1. TiAlN2(001) [P4/mmm] [rock salt (100)]/Ga2O3(01-12) [R-3c]: ML-r2SCAN+rVV10 interface dipole potential -2.07 eV
2. La1 Ni3 Zn2 in Cmcm: ML-DFT (r2SCAN) ε″ (interband, 5 eV) 5.96